Surrogate-model predictions

K(110) on V$_5$Si$_3$(110)
functional: ML-r²SCAN+rVV10
work of separation W$_{sep}$: 1.2 J/m²

P21/m ZrTe3(10-1) on Pnma LaGaO3(100)
functional: ML-r²SCAN+rVV10
remark: this method failed a lab check: work of separation
work of separation W$_{sep}$: 1 J/m²